{"formula": "amorphous Se69Y22Ta9 oxynitride with 8% N", "xc": "ML-DFT-r2SCAN", "remark": "a learned potential made the glass", "estimated E_gap (incl. tail states) [eV]": 2.97}
{"formula": "a-Al2O3-MgO-SiO2 (29.4 mol% MgO and 23.5 mol% SiO2, balance Al2O3)", "xc": "ML-DFT-HSE06", "remark": "a learned potential made the glass", "estimated E_gap (incl. tail states) [eV]": 5.16}
{"formula": "amorphous Y38As35Mg27 oxynitride with 12% N", "xc": "ML-DFT-r2SCAN", "remark": "a learned potential made the glass", "estimated E_gap (incl. tail states) [eV]": 3.26}
{"formula": "a-As61Se19Te20", "xc": "ML-DFT-HSE06", "remark": "a learned potential made the glass", "estimated Eg (without band tails) [eV]": 1.62}